At the ML-DFT-r2SCAN level, CNb<sub>2</sub>Zn (space group P6<sub>3</sub>/mmc, #194) shows a B/G ratio of 1.94.
At the ML-DFT-r2SCAN level, Hf3Sc2Zn2Fe10Sn3 (space group Fm-3m) shows a B/G ratio of 2.09.
According to ML-r²SCAN+rVV10, C20F24Rh2N2O8 (space group P2) has a B/G ratio of 2.40.
At the ML-r²SCAN+rVV10 level, BBaSe<sub>4</sub>Y (space group P2<sub>1</sub>/m, #11) shows a B/G ratio of 2.08.